Machine-learning estimates, not calculations

Task: estimate the surrogate r²SCAN+rVV10 result for the cubic ScNiSb(110)/rhombohedral Ba$_{2}$BiSbO$_{6}$(11$\bar{2}$0) interface.
Answer: work per unit area to separate the interface into two free surfaces 2.04 J m⁻²

Task: estimate the surrogate r²SCAN+rVV10 result for P6/mmm TaB2(0001) on Pm-3m AuZn(110).
Answer: work per unit area to separate the interface into two free surfaces 3.85 J m⁻²

Task: estimate the surrogate r²SCAN+rVV10 result for the tetragonal WSi$_{2}$(001)/tetragonal Ca$_{4}$As$_{2}$O(001) interface (remark: this method failed a lab check: work of separation).
Answer: work per unit area to separate the interface into two free surfaces 1.22 J m⁻²

Task: estimate the surrogate r²SCAN+rVV10 result for the cubic Sc$_{3}$InN(110)/L12 Ni$_{3}$Si(110) interface.
Answer: work per unit area to separate the interface into two free surfaces 3.89 J m⁻²

Q: What does surrogate r²SCAN+rVV10 give for the rhenium diboride-structured ReB$_{2}$(11$\bar{2}$0)/Y(0001) interface (remark: this method has passed no lab check, and failed one on pairs that react)?
A: The reversible work per unit area to separate the interface into two free surfaces is 3.95 J m⁻².

Q: What does surrogate r²SCAN+rVV10 give for the hexagonal AlN(0001)A/orthorhombic TcP$_{3}$(100) interface?
A: The work per unit area to separate the interface into two free surfaces is 3.57 J m⁻².

Task: estimate the surrogate r²SCAN+rVV10 result for Pnma Ni2Si(001) on P2/c MgWO4(110) (remark: this method failed a lab check: work of separation).
Answer: work per unit area to separate the interface into two free surfaces 1.21 J m⁻²

Task: estimate the surrogate r²SCAN+rVV10 result for the fcc Pt(111)/trigonal AlPO$_{4}$(0001) interface (remark: this method failed a lab check: work of separation).
Answer: work per unit area to separate the interface into two free surfaces 1.58 J m⁻²